{"formula": "yttrium aluminum phosphide (Y4AlP3)", "sg": "No. 25", "xc": "ML-r2SCAN meta-GGA", "elastic modulus (E) [GPa]": 146}